Output of a DFT surrogate for possibly hypothetical materials (not simulated directly).

When Ir4Zr2LaY in R-3m is calculated with ML-r2SCAN, the absorptive part of the interband relative permittivity at 0.5 eV is 55. We ran ML-r2SCAN on Ni5ScF2 in P63mc and found that its absorptive part of the interband relative permittivity at 0.5 eV is 36.6. We ran ML-r2SCAN on InY3La12 in P4/mmm and found that its absorptive part of the interband relative permittivity at 0.5 eV is 100. We ran ML-r2SCAN on LaPtGe3 in I4mm and found that its absorptive part of the interband relative permittivity at 0.5 eV is 36.1. When MgNi5As in P4/mmm is calculated with ML-r2SCAN, the absorptive part of the interband relative permittivity at 0.5 eV is 43.9. When Co5Ir5Ag2 in P-6m2 is calculated with ML-r2SCAN, the absorptive part of the interband relative permittivity at 0.5 eV is 113. We ran ML-r2SCAN on Sc3O4 in I-43d and found that its absorptive part of the interband relative permittivity at 0.5 eV is 8.8. When Sn4Ti7 in C2/m is calculated with ML-r2SCAN+rVV10, the absorptive part of the interband relative permittivity at 0.5 eV is 51. We ran ML-r2SCAN on ZnTl2Ge in Cmcm and found that its absorptive part of the interband relative permittivity at 0.5 eV is 47. When Al3V3C in Fd-3m is calculated with ML-r2SCAN, the absorptive part of the interband relative permittivity at 0.5 eV is 69. We ran ML-r2SCAN on TbW6Sn6 in P6/mmm and found that its absorptive part of the interband relative permittivity at 0.5 eV is 50. When Rh5MoTi6 in Cmmm is calculated with ML-r2SCAN, the absorptive part of the interband relative permittivity at 0.5 eV is 58.